# Values estimated by a neural network (not simulated directly)

| formula | functional | remark | conduction band offset (LaLuO3 relative to InGaAs2) [eV] |
|---|---|---|---|
| InGaAs2 covered by a-LaLuO3 | ML-r2SCAN with hybrid band edges | a learned potential made the glass; this method failed a lab check | 2.73 |